Mo on ZnO(0001) by ML-r2SCAN with HSE06 band edges (remark: this method failed a lab check) -> Schottky barrier Φ_n -0.36 eV
film of IrSi on c-BN(001) by ML-r2SCAN with HSE06 band edges (remark: this method failed a lab check) -> Schottky barrier Φ_n 3.28 eV